Fr2PtSb2 [Cmcm]; ML-r²SCAN; electronic part of the relative permittivity (εel): 8.3
SrLa2Nb2O9 [Cmc2_1], F replacing O (F_O), at the chemical potential limit most favorable to the defect; ML-r²SCAN with HSE06 band edges (remark: further charges may be stable); defect formation energy at mid-gap: -1.38 eV